Within ML-r2SCAN+rVV10 with HSE06 band edges, C2/m SrBi2O4(100) on P63mc RhN(11-20) is found to have a barrier height for holes going from the film to the substrate of -1.59 eV.
Within ML-r2SCAN+rVV10 with HSE06 band edges, CaHCl (001) [P4/nmm] deposited on Y$_2$O$_3$ (110) [Ia$\bar{3}$] is found to have a barrier height for holes going from the film to the substrate of -0.90 eV.
Within ML-r2SCAN+rVV10 with HSE06 band edges, RbSmO$_2$ (0001) [R$\bar{3}$m] deposited on YPO$_4$ (100) [I4$_1$/amd] (remark: 4f levels left out) is found to have a barrier height for holes going from the film to the substrate of 6.05 eV.
Within ML-r2SCAN+rVV10 with HSE06 band edges, MgO (100) [Fm$\bar{3}$m] deposited on AlP (110) [F$\bar{4}$3m] is found to have a barrier height for holes going from the film to the substrate of -2.00 eV.
P-421m BaSe3(001) on P4/nmm WO3(001) was studied in ML-r2SCAN+rVV10 with HSE06 band edges, where its barrier height for holes going from the film to the substrate equals 1.55 eV.
Within ML-r2SCAN+rVV10 with HSE06 band edges, R-3m Bi2Te3(0001) on R-3c Rh2O3(0001) is found to have a barrier height for holes going from the film to the substrate of 0.29 eV.
F-43m BN(110) on P4/nmm PbClF(001) was studied in ML-r2SCAN+rVV10 with HSE06 band edges, where its barrier height for holes going from the film to the substrate equals 0.33 eV.
GeO (001) [P4/nmm] deposited on Ba$_2$ZrO$_4$ (001) [I4/mmm] was studied in ML-r2SCAN+rVV10 with HSE06 band edges, where its barrier height for holes going from the film to the substrate equals 0.67 eV.
Within ML-r2SCAN+rVV10 with HSE06 band edges, P63/mmc BaNiO3(11-20) on I4/mmm Bi2O2Se(112), fit 2 is found to have a barrier height for holes going from the film to the substrate of -2.02 eV.
Within ML-r2SCAN+rVV10 with HSE06 band edges, HfSiO$_4$ (100) [I4$_1$/amd] deposited on BeAl$_2$O$_4$ (010) [Pnma] is found to have a barrier height for holes going from the film to the substrate of -0.06 eV.
Cu$_2$CdGeTe$_4$ (001) [I$\bar{4}$2m] deposited on CaO (100) [Fm$\bar{3}$m] was studied in ML-r2SCAN+rVV10 with HSE06 band edges, where its barrier height for holes going from the film to the substrate equals 1.81 eV.
Within ML-r2SCAN+rVV10 with HSE06 band edges, CaH$_2$ (011) [Pnma] deposited on HgCdTe$_2$ (100) [P$\bar{4}$m2] [zincblende (110)] is found to have a barrier height for holes going from the film to the substrate of -1.54 eV.
Fd-3m CoAl2O4(110) on Fm-3m CaF2(110) was studied in ML-r2SCAN+rVV10 with HSE06 band edges, where its barrier height for holes going from the film to the substrate equals 3.62 eV.
Within ML-r2SCAN+rVV10 with HSE06 band edges, InTaO$_4$ (110) [P2/c] deposited on Ta$_3$N$_5$ (001) [Cmcm] is found to have a barrier height for holes going from the film to the substrate of -2.26 eV.
Cmcm SnSe(010) on Pnma GeS(001) was studied in ML-r2SCAN+rVV10 with HSE06 band edges, where its barrier height for holes going from the film to the substrate equals 0.50 eV.
Within ML-r2SCAN+rVV10 with HSE06 band edges, CaNb$_2$O$_6$ (010) [Pbcn] deposited on Nb$_2$O$_5$ (100) [C2/c] is found to have a barrier height for holes going from the film to the substrate of -0.39 eV.